Machine-learning estimates, not calculations

We ran surrogate HSE06 on a defect pair of nickel replacing hafnium and yttrium replacing hafnium in baddeleyite-type hafnium oxide (remark: shallow levels aren't counted) and found that its double donor level (+/2+) above Ev is 0.08 eV.